Machine-learning estimates, not calculations

4H-carborundum, magnesium-on-silicon substitution paired with a gold-on-carbon substitution / ML-predicted hybrid DFT (HSE06) / E_b for Au_C (q = +1) + Mg_Si (q = -1) → (Au_C-Mg_Si) (q = 0) (energy cost of separating the pair) 2.42 eV
Sc2O3 (Ia-3), Ni migration by the vacancy mechanism, bixbyite, on Sc's site, paired with a vacancy of Sc, charge -4 / ML-estimated DFT (r2SCAN) / migration barrier 2.33 eV